a-Hf76B24 by ML-r²SCAN (remark: a learned potential made the glass; the modulus is about 15% above a fully relaxed glass's) → elastic modulus (E) 120 GPa
melt-quenched amorphous B41Se59 (2.336 g/cm3) by ML-r2SCAN+rVV10 (remark: a learned potential made the glass) → elastic modulus (E) 50.5 GPa
melt-quenched amorphous 39.3Bi2O3·38.3Ta2O5·9.3La2O3·13.1TiO2 by ML-r2SCAN+rVV10 (remark: a learned potential made the glass) → elastic modulus (E) 70 GPa
melt-quenched amorphous 78.8HfO2·15.8Ta2O5·5.5La2O3 by ML-r2SCAN+rVV10 (remark: a learned potential made the glass) → elastic modulus (E) 127 GPa
melt-quenched amorphous 54ZnO·27In2O3·19Ga2O3 by ML-r2SCAN+rVV10 (remark: a learned potential made the glass) → elastic modulus (E) 102 GPa
amorphous P15Se85 by ML-r2SCAN+rVV10 (remark: a learned potential made the glass) → elastic modulus (E) 12.7 GPa
melt-quenched amorphous 15.6Ga2O3·27.7HfO2·28.9ZnO·27.7SiO2 by ML-r2SCAN+rVV10 (remark: a learned potential made the glass) → elastic modulus (E) 100 GPa
melt-quenched amorphous 74HfO2·21.9WO3·4.2Nb2O5 by ML-r2SCAN+rVV10 (remark: a learned potential made the glass) → elastic modulus (E) 102 GPa
melt-quenched amorphous Sn0.84Hf0.16ON0.667 by ML-r2SCAN+rVV10 (remark: a learned potential made the glass) → elastic modulus (E) 121 GPa
melt-quenched amorphous Sn20Si14Se59S7 by ML-r2SCAN+rVV10 (remark: a learned potential made the glass) → elastic modulus (E) 17.8 GPa
a-Ca77Ti23 (2.153 g/cm3) by ML-r2SCAN+rVV10 (remark: a learned potential made the glass) → elastic modulus (E) 24.2 GPa
melt-quenched amorphous As13Se60S27 by ML-r2SCAN+rVV10 (remark: a learned potential made the glass) → elastic modulus (E) 11.3 GPa
amorphous Hf93Al7 oxide by ML-r2SCAN+rVV10 (remark: a learned potential made the glass) → elastic modulus (E) 153 GPa
melt-quenched amorphous 55Y2O3·37.2HfO2·7.8SnO2 by ML-r2SCAN+rVV10 (remark: a learned potential made the glass) → elastic modulus (E) 121 GPa
melt-quenched amorphous 68.4In2O3·24.6MgO·7La2O3 by ML-r2SCAN+rVV10 (remark: a learned potential made the glass) → elastic modulus (E) 107 GPa
melt-quenched amorphous Si88H12 (2.291 g/cm3) by ML-r2SCAN+rVV10 (remark: a learned potential made the glass) → elastic modulus (E) 107 GPa
melt-quenched amorphous 56GeO2·44SiO2 by ML-r2SCAN+rVV10 (remark: a learned potential made the glass) → elastic modulus (E) 53 GPa
melt-quenched amorphous 50.3SiO2·20.1Al2O3·23.9CaO·5.7B2O3 by ML-r2SCAN+rVV10 (remark: a learned potential made the glass) → elastic modulus (E) 75 GPa
amorphous B72Zr28 oxynitride with 49% N by ML-r2SCAN+rVV10 (remark: a learned potential made the glass) → elastic modulus (E) 103 GPa
melt-quenched amorphous 34.1Nb2O5·24.6Al2O3·41.3TiO2 by ML-r2SCAN+rVV10 (remark: a learned potential made the glass) → elastic modulus (E) 102 GPa
melt-quenched amorphous Na37N49H14 (2.924 g/cm3) by ML-r2SCAN+rVV10 (remark: a learned potential made the glass) → elastic modulus (E) 169 GPa
melt-quenched amorphous 86.4HfO2·13.6Lu2O3 by ML-r2SCAN+rVV10 (remark: a learned potential made the glass) → elastic modulus (E) 143 GPa
amorphous Al53Hf47 oxynitride with 18% N by ML-r2SCAN+rVV10 (remark: a learned potential made the glass) → elastic modulus (E) 162 GPa
amorphous Co54Fe13Ti18Nb15 by ML-r²SCAN (remark: a learned potential made the glass; the modulus is about 15% above a fully relaxed glass's) → elastic modulus (E) 142 GPa
melt-quenched amorphous Al0.41Si0.38Hf0.21O1.305N0.326 by ML-r2SCAN+rVV10 (remark: a learned potential made the glass) → elastic modulus (E) 137 GPa
amorphous As19Sb10S71 by ML-r2SCAN+rVV10 (remark: a learned potential made the glass) → elastic modulus (E) 14.3 GPa
melt-quenched amorphous Si0.71Y0.24B0.05O0.538N0.878 by ML-r2SCAN+rVV10 (remark: a learned potential made the glass) → elastic modulus (E) 150 GPa
amorphous Ca62Ti20Al18 by ML-r²SCAN (remark: a learned potential made the glass; the modulus is about 15% above a fully relaxed glass's) → elastic modulus (E) 25.3 GPa
melt-quenched amorphous 58.7La2O3·20.6SiO2·20.6HfO2 by ML-r2SCAN+rVV10 (remark: a learned potential made the glass) → elastic modulus (E) 85 GPa
amorphous Hf50Sn31Co19 oxide by ML-r2SCAN+rVV10 (remark: a learned potential made the glass) → elastic modulus (E) 134 GPa
amorphous Ti41W59 by ML-r²SCAN (remark: a learned potential made the glass; the modulus is about 15% above a fully relaxed glass's) → elastic modulus (E) 147 GPa
amorphous Ti49Si51 at 2.421 g/cm³ by ML-r2SCAN+rVV10 (remark: a learned potential made the glass) → elastic modulus (E) 144 GPa